ML-r²SCAN+rVV10 predicts that Pd(111) in contact with K-terminated KMgF3(001) (cubic perovskite structure) (remark: this method failed a lab check) has a W_sep of 0.42 J m-2.
ML-r²SCAN+rVV10 gives Li(110) in contact with PtCoO2(01−12) (delafossite structure) (remark: this method failed a lab check) a W_sep of 2.94 J m-2.
ML-r²SCAN+rVV10 gives CuZn(110) in contact with W-terminated W2B(001) (CuAl2 structure) (remark: this method failed a lab check) a W_sep of 4.10 J m-2.
ML-r²SCAN+rVV10 gives Al(111) on Ni2B(101) (CuAl2 structure) (remark: this method failed a lab check) a W_sep of 3.80 J m-2.
ML-r²SCAN+rVV10 predicts that RuAl(110) in contact with ScN(001) (rock salt structure) (remark: this method failed a lab check) has a W_sep of 1.95 J m-2.
ML-r²SCAN+rVV10 gives Al(111) in contact with BaO(001) (rock salt structure) (remark: this method failed a lab check) a W_sep of 0.94 J m-2.
ML-r²SCAN+rVV10 predicts that Cu3Au(111) in contact with NbN(001) (rock salt structure) (remark: this method failed a lab check) has a W_sep of 2.05 J m-2.
ML-r²SCAN+rVV10 predicts that Y(0001) in contact with ZnWO4(010) (wolframite structure) (remark: this method failed a lab check) has a W_sep of 2.77 J m-2.